Estimates for ideal, clean interfaces

Compound, Method, Work of separation per unit area [J/m²]
trigonal BaMg2P2(0001)/trigonal SnSe2(0001) junction, estimated r2SCAN+rVV10, 0.52
Fm-3m Cs2TeCl6(100) on P21 HfZrO4(001) [ferroelectric hafnia (100)], estimated r2SCAN+rVV10, 0.25